Provenance: each value below was estimated by a machine-learned model emulating the named method, and none was calculated or measured. Some random noise has been added.

Based on surrogate HSE06, the pairwise binding energy for an extra W atom between lattice sites and a single As atom replacing Ge on neighbouring sites in germanium (remark: all defects neutral) is estimated at 0.25 eV.
Surrogate HSE06 predicts the binding energy (neutral pair relative to its separate neutral parts, positive if bound) for the nearest-neighbour pair of one Mn atom in place of a host C atom and the Co_i defect in diamond to be 5.0 eV.
System: HfSiO4 with the Te_O substitutional defect sitting right next to Ta on the Si sublattice; functional: surrogate HSE06; neutral-pair binding energy (positive when the pair is more stable than its separate neutral parts): about 0.6 eV.
For the Ga(010)/W2C(111) (ζ-Fe2N structure) junction incorporating 7.5e14 F atoms per square centimetre (remark: not checked against measurements), the relaxed interfacial work of separation expected from surrogate r2SCAN is 0.7 J/m².
For reference, the surrogate HSE06 complex binding energy (sum of the two neutral formation energies minus that of the neutral pair) for a defect pair in monolayer MoS2 with the Sb_S substitutional defect next to Zn on the Mo sublattice is 1.0 eV.
Surrogate r2SCAN | S on a host lattice site located at the Si(001)/Rh2Ge boundary (remark: an idealized interface) | bulk-to-interface segregation energy | about -2.6 eV
